| formula | space group | system | theory | remark | result |
|---|---|---|---|---|---|
| TiS2/WS2 monolayer contact | - | - | ML-r2SCAN+rVV10 | - | ideal work of separation (unrelaxed) 0.3 J/m^2 |
| bilayer NbRuS4 | - | - | ML-r2SCAN+rVV10 | this method failed a lab check | ideal work of separation 0.37 J/m^2 |
| Al1 Na1 Se5 Zn3 | P2_12_12_1 | (010) slab | ML-r2SCAN+rVV10 | - | surface energy γ 0.5 J/m^2 |
| C1 Mg19 N9 S2 Sb1 | P6_3/mmc | (20-21) slab | ML-r2SCAN | - | surface energy γ 1.2 J/m^2 |
| a-SiO2-Y2O3-La2O3 (molar ratio 70.1:23.4:6.5) | - | - | ML-HSE06 | a learned potential made the glass | estimated electronic gap counting tail states 5.8 eV |
| Au2 Co1 Ir1 La8 | P2/m | iridium–gold anti-site defect pair, charge: 0 | ML-r2SCAN | - | formation energy of a close antisite pair 0.0 eV |
| I4 O11 Rb2 | P6_3 | - | ML-HSE06 | - | E_form -0.5 eV per atom |
| Au1 Ga3 Pt1 Te1 | C2/m | (10-1) slab | ML-r2SCAN+rVV10 | - | surface energy γ 0.7 J/m^2 |
| interface of In0.625Al0.25Ga0.125As with Ge grown on Al0.4375Ga0.5625Sb(001) | - | - | ML-HSE06 + SOC | this method failed a lab check | VBM of In0.625Al0.25Ga0.125As relative to Ge -0.7 eV |
| Ba1 Be1 Nb2 O7 | P2_1 | - | ML-r2SCAN | - | shear modulus 60 GPa |
| Be2 Ca1 Cl1 H1 Hg2 O5 | P6_3mc | - | ML-HSE06+D3 | - | estimated band-gap energy 3.2 eV |
| Ni host with Ge solute at T = 750 K | - | - | ML-r2SCAN | - | segregation free energy at grain boundaries (ΔF_seg) -0.4 eV |
| Cu1 N4 Zn6 | Cmcm | - | ML-r2SCAN | - | incompressibility 130 GPa |
| Ag1 Cu2 S4 Sb1 | Pmn2_1 | - | ML-r2SCAN | - | shear modulus 23 GPa |
| C4H10CaN2O10 | C2/c | - | ML-HSE06 | - | total (electronic + ionic) dielectric constant 4.8 |
| HfRu in contact with AlGaAs2(110) | - | - | ML-r2SCAN | - | specific interfacial energy 1.1 J/m^2 |
| Ag1 Au1 Ca1 Ge1 S4 | C2 | - | ML-r2SCAN and r2SCAN+rVV10 | - | ε_inf 6.4 |
| MgTe(10-10) with an YGe(010) overlayer | - | - | ML-r2SCAN+rVV10 with HSE06 band edges | this method failed a lab check | n-type barrier height 1.0 eV |
| Cu2O(110)/BeTe(110) | - | - | ML-r2SCAN+rVV10 with HSE06 band edges | - | VBM of Cu2O relative to BeTe -0.1 eV |
| amorphous Al69Si23Fe8 oxide | - | - | ML-r2SCAN+rVV10 | a learned potential made the glass | ΔE_f -3.1 eV per atom |
| crystalline LuTi–amorphous Al2O3 interface, with 7 interfacial O atoms per nm² | - | - | ML-r2SCAN | a learned potential made the glass; this method failed a lab check | metal gate effective work function 3.1 eV |
| CaB2O4(001)/CaNb2O4(100) | - | - | ML-r2SCAN+rVV10 with HSE06 band edges | - | VBM of CaB2O4 relative to CaNb2O4 -4.7 eV |
| GaCo2H10C9O12 | C2/c | - | ML-r2SCAN+U | - | estimated band-gap energy 3.0 eV |
| HfN in contact with SiGe(001) | - | - | ML-r2SCAN with HSE06 band edges | this method failed a lab check | n-type barrier height 0.8 eV |